Approximate values from a learned model (not first-principles results)

We ran ML-r2SCAN meta-GGA on AcH₃ (Fm3̄m, #225) and found that its mh* is 0.278 m_0.
We ran ML-r2SCAN, averaged at 300 K, over all directions on Cu2CdSiSeS3 (Cm) and found that its avg. mh* is 1.08 m_0.